Within ML-r2SCAN0, Na24HgV5O34(O2) (space group P1) is found to have an E_form of -1.82 eV atom⁻¹.

Within ML-r2SCAN+rVV10 with HSE06 band edges, W(110) in contact with La2O3(0001) (A-type sesquioxide structure) is found to have a Φ_Bn of 1.45 eV.

Within ML-revTPSS, Ti4AlN2 (titanium aluminum nitride) (space group P6_3/mmc) is found to have a predicted bandgap of 0.00 eV.

The (010) face of LiSc2O3 (lithium scandium oxide) (space group C2/m) was studied in ML-r²SCAN, where its E_vac − E_F equals 2.53 eV.

Within ML-r²SCAN, Ba2(O2)F6 (space group P-1) (remark: without LO-TO splitting) is found to have a top zone-centre optical mode of 1546 1/cm.

the a-Si0.6Hf0.4O2/Si3Ge heterojunction was studied in ML-r2SCAN with hybrid band edges (remark: a learned potential made the glass; this method failed a lab check), where its electron barrier height equals 2.58 eV.

Ta2Si/AlP(001) was studied in ML-r²SCAN, where its γ_int equals 1.40 J/m².

1L-HfSe2 in contact with Sn(100) was studied in ML-r2SCAN+rVV10 with HSE06 band edges (remark: this method failed a lab check), where its Φ_Bn equals 0.23 eV.

a-Hf0.65Y0.35OxNy (N/(N+O) = 0.5) was studied in ML-r2SCAN with HSE06's shift (remark: a learned potential made the glass; this method failed a lab check), where its predicted Tauc bandgap E_g equals 3.23 eV.

Within ML-r2SCAN-L, OsGa intermetallic (space group Pm-3m) is found to have a predicted bandgap of 0.00 eV.

Within ML-r²SCAN, Ni4Ta2O9 (nickel tantalum oxide) (space group P-3c1) is found to have an effective mass (holes) of 7.9 mₑ.

Sr2Zr3Bi4 intermetallic (space group P2_1/c) was studied in ML-r2SCAN+rVV10, where its E_form equals -0.72 eV atom⁻¹.

CsH2Br3(110) (space group C2/c) (from the bulk band edges) was studied in ML-r2SCAN+rVV10, where its ionization potential equals 6.83 eV.

Within ML-r2SCAN with hybrid band edges, the a-Al0.7Mg0.3O1.2F0.3/Ge heterojunction (remark: a learned potential made the glass; this method failed a lab check) is found to have an electron barrier height of 2.77 eV.

Within ML-r²SCAN, Ca3Al2N4 (calcium aluminum nitride) (space group C2/m) (300 K) is found to have a phonon thermal conductivity of the isotopically pure crystal of 11.4 W m⁻¹ K⁻¹.

Within ML-r2SCAN with hybrid band edges, the a-Hf0.8Sm0.2O1.9/3C-SiC heterojunction (remark: a learned potential made the glass; this method failed a lab check; 4f levels left out) is found to have an electron barrier height of 2.58 eV.